Crystal; Symmetry; Case; Functional; Ionization energy [eV]
TiPb₄S₃O₁₅(001) surface; Cm, #8; -; ML-DFT-r2SCAN; 6.50
SrBr₂·H₂O(010) surface; Pnma, #62; -; ML-DFT-r2SCAN; 6.86
Sr₅Hf₂N₆(11-1) surface; C2/c, #15; -; ML-DFT-r2SCAN; 2.29
BiZnO₂Cl(013) surface; P2₁/m, #11; -; ML-r²SCAN+rVV10; 6.64
Rb₂AgHgAsSe(0001) surface; P-3m1, #164; -; ML-r²SCAN+rVV10; 2.45
MoOF4; P4/n; (110) surface; ML-r²SCAN+D4; 10.20
Rb₃LiY₂In₂SiO₁₀(0001) surface; P6₃/mcm, #193; -; ML-DFT-r2SCAN; 3.29
CoV₂O₆(10-1) surface; P-1, #2; -; ML-DFT-r2SCAN; 6.92
ThGeS3; Pnma; (001) surface; ML-r²SCAN+rVV10; 5.69
ZnBe(CN₂)₂(110) surface; I-42d, #122; -; ML-DFT-r2SCAN; 6.49
Ra₃Sn₂O₇(112) surface; I4/mmm, #139; -; ML-DFT-r2SCAN; 4.12
Rb₂Te₂S(102) surface; Pmc2₁, #26; -; ML-DFT-r2SCAN; 3.96
K₃AlSb₂(011) surface; Ibam, #72; -; ML-r²SCAN+D4; 3.13
K₂Sc₄O₇(510) surface; C222₁, #20; -; ML-r²SCAN+rVV10; 4.70
TlVWO₆(001) surface; P-1, #2; -; ML-DFT-PBEsol; 6.43
CdMn2FeTe4; I-42m; (001) surface; ML-DFT-r2SCAN; 5.48
LiGaZrSe4; I-4; (100) surface; ML-DFT-r2SCAN; 6.35
RbAgWS₄(100) surface; P4/n, #85; -; ML-r²SCAN+rVV10; 5.77
LiScRhBi; F-43m; (100) surface; ML-r²SCAN+rVV10; 3.31
RbScTe₄(111) surface; P4/nbm, #125; -; ML-DFT-r2SCAN; 4.01
Fe2TiO5; C2/c; (10-1) surface; ML-DFT-r2SCAN; 6.64
Sr₆Sb₂Te₃(10-1) surface; C2/m, #12; -; ML-r²SCAN+rVV10; 3.72
Co2Ge3O8; C2/m; (100) surface; ML-DFT-r2SCAN; 4.81
Ca₃Mg₈V(PO₄)₈(02-21) surface; P-3, #147; -; ML-DFT-r2SCAN; 3.31
Ag₂GeTe₃(100) surface; Cmc2₁, #36; -; ML-DFT-r2SCAN; 5.08
Ba₃LiSi₃Sb₆P₃(101) surface; P-1, #2; -; ML-DFT-r2SCAN; 4.00
LiBiTe₂(110) surface; I-42d, #122; -; ML-DFT-r2SCAN; 5.32
Ga₆MoO₁₂(0001) surface; R-3, #148; -; ML-r²SCAN+rVV10; 7.64
Al2S3; R-3c; (11-20) surface; ML-DFT-PBEsol; 6.69
ordered In₀.₅Ga₁.₅Te₀.₅S₂.₅(201) surface; C2/m, #12; -; ML-DFT-r2SCAN; 6.13
(OsF2)(N2O4); P-1; (011) surface; ML-r²SCAN+rVV10; 6.93
In3AsP2; Imm2; (100) surface; ML-DFT-r2SCAN; 5.32